Rough figures, taken from calculations and perturbed at random

Q: What does approximate HSE06 give for the As_Si-As_Si complex in α-quartz SiO2 (remark: the host may rearrange around As_Si–As_Si(0))?
A: The neutral-state association energy is 1.87 eV.